* La3Sn7 in contact with GaN (000-1): ML-r2SCAN with HSE06 band edges (remark: this method failed a lab check) Schottky barrier height for electrons 1.2 eV
* Y5Si3 in contact with ZnS (110): ML-r2SCAN with HSE06 band edges (remark: this method failed a lab check) Schottky barrier height for electrons 0.8 eV
* LaPd5 in contact with GaAs (001): ML-r2SCAN with HSE06 band edges (remark: this method failed a lab check) Schottky barrier height for electrons 0.7 eV
* Na on BAs(001): ML-r2SCAN with HSE06 band edges (remark: this method failed a lab check) Schottky barrier height for electrons 1.5 eV